Estimated by a model fitted to DFT

formula	method	remark	work per unit area to separate the interface into two free surfaces [J m-2]
Ag(111) on Cu2GeTe3(010)	estimated r²SCAN+rVV10	-	0.9
Ni3Sn4(001) on FeRh(100)	estimated r²SCAN+rVV10	-	3.3
WB(001) on Rb2O(111)	estimated r²SCAN+rVV10	this method failed a lab check: work of separation	0.6
PdSb2(111) on MgB2(0001)	estimated r²SCAN+rVV10	-	2.6
Nb4AlC3(0001) on MgSiAs2(110)	estimated r²SCAN+rVV10	this method failed a lab check: work of separation	2.8
MgSe(100) on SrSe(100)	estimated r²SCAN+rVV10	-	0.4
ScTe(10-13) on Fe(111)	estimated r²SCAN+rVV10	-	3.1
InAs(110) on Ba2PCl(10-14)	estimated r²SCAN+rVV10	-	0.6